Values estimated by a neural network for real and hypothetical materials

1. Nb3In/4H-SiC(000-1) Schottky junction: ML-r²SCAN with HSE06 band edges (remark: this method failed a lab check) n-SBH 1.76 eV
2. monoclinic BiGa2O3F3 in P2/c: ML-r2SCAN incompressibility 106 GPa